Properties predicted by machine learning for real and hypothetical materials

ML-DFT-r2SCAN run on rhombohedral AgZnAl2 [R3m] finished: elastic stiffness constant C11 = 141 GPa
ML-DFT-r2SCAN run on V6P2Pd8PtO [P-6m2] finished: elastic stiffness constant C11 = 276 GPa
ML-DFT-r2SCAN run on rhombohedral LaMgPO [R-3m] finished: elastic stiffness constant C11 = 156 GPa
ML-r2SCAN+U run on cubic La7AgMn8O24 [Pm-3m] finished: elastic stiffness constant C11 = 308 GPa
ML-DFT-r2SCAN run on Na2AlZn6In2AgTe12 [P-1] finished: elastic stiffness constant C11 = 59 GPa
ML-DFT-r2SCAN run on monoclinic Pt3Mg4 [C2/m] finished: elastic stiffness constant C11 = 167 GPa
ML-r2SCAN+rVV10 run on C8H12Cl2 [C2/c] finished: elastic stiffness constant C11 = 19 GPa
ML-r2SCAN+U run on orthorhombic CuCo(GeO4)(OH) [P2_12_12_1] finished: elastic stiffness constant C11 = 246 GPa
ML-DFT-r2SCAN run on BaLa3As12Rh16 [C2/m] finished: elastic stiffness constant C11 = 224 GPa
ML-DFT-r2SCAN run on monoclinic La2CaAl [P2_1/m] finished: elastic stiffness constant C11 = 52 GPa
ML-DFT-r2SCAN run on tetragonal Ti2CrCu3Rh2Au5 [P-42m] finished: elastic stiffness constant C11 = 224 GPa
ML-r2SCAN+U run on triclinic W2Si4O7(AsO4)4 [P-1] finished: elastic stiffness constant C11 = 95 GPa
ML-r2SCAN+rVV10 run on orthorhombic CsTmCuS3 [Cmcm] finished: elastic stiffness constant C11 = 83 GPa
ML-DFT-r2SCAN run on tetragonal MnFe5Si4 [P4/mmm] finished: elastic stiffness constant C11 = 437 GPa
ML-r2SCAN and PBEsol+U run on Mg2CoH7 [Fm-3m] finished: elastic stiffness constant C11 = 138 GPa
ML-r2SCAN+U run on orthorhombic Mn4Nb2Co6S3O30 [Pmn2_1] finished: elastic stiffness constant C11 = 195 GPa
ML-DFT-r2SCAN run on orthorhombic Pu2Zr3Zn3Cu3Ag4 [Pmm2] finished: elastic stiffness constant C11 = 149 GPa
ML-DFT-r2SCAN run on orthorhombic Y3SnGe3 [Imm2] finished: elastic stiffness constant C11 = 135 GPa
ML-DFT-r2SCAN run on orthorhombic TiZnSnGa [Pmmm] finished: elastic stiffness constant C11 = 159 GPa
ML-DFT-r2SCAN run on tetragonal Ba2PdSn8 [P4/mmm] finished: elastic stiffness constant C11 = 77 GPa
ML-DFT-r2SCAN run on tetragonal Ni6InSb [P4/mmm] finished: elastic stiffness constant C11 = 261 GPa
ML-DFT-r2SCAN run on tetragonal Y5TmNi8 [P4_122] finished: elastic stiffness constant C11 = 141 GPa
ML-DFT-r2SCAN run on tetragonal Zr2Pd3Ag [P4mm] finished: elastic stiffness constant C11 = 194 GPa
ML-r2SCAN+rVV10 and r2SCAN run on tetragonal YAl3Te6 [P-42_1c] finished: elastic stiffness constant C11 = 52 GPa
ML-DFT-r2SCAN run on rhombohedral Ba5Ti4Ga2Bi4 [R3m] finished: elastic stiffness constant C11 = 66 GPa
ML-DFT-r2SCAN run on orthorhombic ZrTi2Al [Cmcm] finished: elastic stiffness constant C11 = 175 GPa
ML-r2SCAN+rVV10 and r2SCAN run on rhombohedral In7Te10 [R32] finished: elastic stiffness constant C11 = 39 GPa
ML-r2SCAN+rVV10 run on monoclinic Ag2SnSbTe4 [P2/m] finished: elastic stiffness constant C11 = 88 GPa
ML-r2SCAN+U run on hexagonal Mg2Cr3O8 [P6_3mc] finished: elastic stiffness constant C11 = 322 GPa
ML-r2SCAN+rVV10 run on BaGa2SnSb4 [I-42m] finished: elastic stiffness constant C11 = 69 GPa
ML-r2SCAN+rVV10 run on tetragonal Ta2Rh2O [P4/mmm] finished: elastic stiffness constant C11 = 423 GPa
ML-DFT-r2SCAN run on hexagonal Ca2Ag2SbN [P-6m2] finished: elastic stiffness constant C11 = 138 GPa